Estimates from a network trained on simulations for possibly hypothetical materials

When O vacancy in CsYO2 [R-3m] is calculated with ML-DFT-HSE06 (remark: further charges may be stable), the (0/+) defect level above the top of the valence band is 4.09 eV.
We ran ML-DFT-HSE06 on Ba on Nd's site in NdMoO4Br [P-1] (remark: further charges may be stable; 4f levels left out) and found that its (0/+) defect level above the top of the valence band is 0.32 eV.